Surrogate-model predictions

Au (001) on top of ZnAl$_{2}$O$_{4}$ (001) was studied in estimated r2SCAN+rVV10 (remark: this method failed a lab check: a work of adhesion's change between two substrates), where its interfacial work of separation equals 0.8 J/m^2.

Within estimated r2SCAN+rVV10, Pm-3m HfRu(100) on Fm-3m CoSi2(111) is found to have an interfacial work of separation of 4.7 J/m^2.

Nb (110) on top of CaIr$_{2}$P$_{2}$ (10$\bar{1}$0) was studied in estimated r2SCAN+rVV10 (remark: this method failed a lab check: work of separation), where its interfacial work of separation equals 2.8 J/m^2.

Within estimated r2SCAN+rVV10, C2 Ni5Ge3(100) on P42/mnm RuO2(100) is found to have an interfacial work of separation of 2.4 J/m^2.